formula, functional, shortest nearest-neighbour distance across the interface [angstrom]
Ba3P2O8 (0001)/LaSn3 (110) interface, ML-r2SCAN+rVV10, 2.52
LaRu2 (100)/Bi2Se3O10 (110) interface, ML-r2SCAN+rVV10, 2.05
tetragonal HfO2 (100)/SnO2 (101) interface, ML-r2SCAN+rVV10, 2.01
SrGa4 (112)/CuInSe2 (110) interface, ML-r2SCAN+rVV10, 2.44
BaMg2P2 (0001)/Be2PN3 (100) (Cmc21) interface, ML-r2SCAN+rVV10, 2.05
RbHoSe2 (0001)/rhombohedral Al2O3 (01-12) interface, ML-r2SCAN+rVV10, 3.03
hexagonal C (0001)/Ca3Ti2O7 (100) interface, ML-r2SCAN+rVV10, 3.06
"SrPd5 (0001)/Cu (111) interface, fit 2", ML-r2SCAN+rVV10, 2.44
P-62m NaO(10-10) on P42/nmc ZrO2(100), ML-r2SCAN+rVV10, 2.11
AlP (111)A/LaPb3 (100) interface, ML-r2SCAN+rVV10, 2.75
Os (0001)/Pd (111) interface, ML-r2SCAN+rVV10, 2.64
MgPSe3 (0001)/CuAl (11-2) interface, ML-r2SCAN+rVV10, 2.35